Bi2CrO6 (space group P4/nmm, tetragonal) by ML-HSE06 -> estimated E_gap 1.30 eV
Mg2SiS4 (space group Fd-3m, cubic), silicon interstitial (Si(i)) by ML-DD-RSH-CAM (remark: further charges may be stable) -> (0/+) CTL above the VBM 2.29 eV
Si0.0625Ge0.9375/AlAs0.8125Sb0.1875 on Si0.75Ge0.25(001) by ML-HSE06+SOC (remark: this method failed a lab check) -> valence band offset ΔEv (positive if lower in the second layer) 0.79 eV
MgAlPO (space group P2), Al migration by the vacancy mechanism, charge: 2, path: the easiest by ML-r2SCAN on a learned potential's paths -> diffusion barrier 1.36 eV